Estimates from a network trained on simulations for real and hypothetical materials

According to ML-r²SCAN+rVV10, trigonal PtS2(0001)/cubic Sc2O3(110) (remark: this method failed a lab check) has an interface separation energy of 0.5 J m-2.